Values estimated by a neural network for known or invented materials

Co4ReN4 (P4mm) was studied in ML-GGA-PBEsol, where its shear elastic modulus equals 90 GPa.
Within ML-r2SCAN and r2SCAN+rVV10, BaSnSb2S6 (P21/m) is found to have a static dielectric constant of 31.4.
Cs2KRb8Hf2F19 (C2/m) was studied in ML-r²SCAN, where its B0 equals 28.2 GPa.
The (001) face of Cu2PtGa (P21/m) was studied in ML-r²SCAN, where its ΔE_H* (r2SCAN) equals -0.24 eV.
Within ML-r²SCAN, LaYIn8Ag (C2/m) is found to have a shear elastic modulus of 22.0 GPa.
Within ML-r²SCAN, a neutral vacant Ga site (Va_{Ga}) in LaGa3Al (I4mm) (Ga-rich conditions) is found to have a defect formation energy of 0.22 eV.
Within ML-HSE, V4Pt2CN (P4mm) is found to have an estimated electronic band gap of 0.00 eV.
amorphous Zn69Ga18Mg8W5 oxide was studied in ML-r2SCAN+rVV10 (remark: a learned potential made the glass), where its Young modulus equals 92 GPa.
Within ML-r2SCAN+rVV10, the interface between Nb(110) and SrMoO4(001) (remark: this method failed a lab check) is found to have a work of separation of 1.94 J/m².
fcc Pd(100)/cubic SiGe(110) was studied in ML-r2SCAN+rVV10 with HSE06 band edges (remark: this method failed a lab check), where its n-type SBH equals 0.82 eV.
The dilute limit of Rh doping in W (tungsten) (Im-3m) was studied in ML-r²SCAN, where its solution energy referenced to the solute's elemental chemical potential equals 0.97 eV.
Within ML-HSE06+SOC, MgTe/Hg0.3125Cd0.625Mg0.0625Te on CdTe(001) (remark: this method failed a lab check) is found to have a valence-band offset (MgTe minus Hg0.3125Cd0.625Mg0.0625Te) of -0.78 eV.